ML-r²SCAN + spin-orbit coupling gives triclinic C<sub>13</sub>H<sub>17</sub>NO<sub>2</sub>S (#2) a r²SCAN energy gap with spin-orbit interaction of 3.34 eV.
ML-r²SCAN + spin-orbit coupling gives monoclinic magnesium ultraphosphate (MgP<sub>4</sub>O<sub>11</sub>) (#14) a r²SCAN energy gap with spin-orbit interaction of 6.32 eV.
ML-r²SCAN + spin-orbit coupling predicts that monoclinic lithium trivanadate (LiV<sub>3</sub>O<sub>8</sub>) (#11) has a r²SCAN energy gap with spin-orbit interaction of 2.07 eV.
ML-r²SCAN + spin-orbit coupling predicts that CdCa2PdO5 (Immm) has a r²SCAN energy gap with spin-orbit interaction of 0.30 eV.
ML-r²SCAN + spin-orbit coupling predicts that Rb2NaTiCd2I5Cl6 (I-4) has a r²SCAN energy gap with spin-orbit interaction of 1.23 eV.
ML-r²SCAN + spin-orbit coupling predicts that triclinic Cs₆RbLi₄TlF₁₂ (P1̄, no. 2) has a r²SCAN energy gap with spin-orbit interaction of 4.81 eV.
ML-r²SCAN + spin-orbit coupling predicts that tetragonal LaAg<sub>2</sub>BiTe<sub>2</sub>Se<sub>2</sub> (#99) has a r²SCAN energy gap with spin-orbit interaction of 0.12 eV.
ML-r²SCAN + spin-orbit coupling predicts that orthorhombic LiH<sub>2</sub>SeBr (#51) has a r²SCAN energy gap with spin-orbit interaction of 4.05 eV.